| formula | theory | remark | ΦBn [eV] |
|---|---|---|---|
| tantalum tetratelluride (100)/hafnium trisulfide (001) | ML-r2SCAN+rVV10 with HSE06 band edges | this method failed a lab check | 0.4 |